# Neural-network predictions for real and hypothetical materials (not simulated directly)

1. CuRhF6 (#2), neutral vacancy on the Cu sublattice (VCu), Cu-rich: ML-r2SCAN formation enthalpy 4.62 eV
2. RuTa3Se8 (#44), neutral vacancy on the Se sublattice (VSe), Se-rich: ML-r2SCAN+rVV10 formation enthalpy 2.25 eV
3. PdMgAs (#31), neutral vacancy on the Mg sublattice (VMg), Mg-rich: ML-r2SCAN+rVV10 formation enthalpy 2.12 eV
4. Mn3TiN3 (Pm-3m), neutral N vacancy, N-rich: ML-r2SCAN formation enthalpy 1.07 eV